Values estimated by a neural network for known or invented materials:

With ML-r2SCAN+rVV10, we obtain for YGaS3 (Cc) a predicted derivative of the smallest direct gap with respect to ln V of 1.34 eV.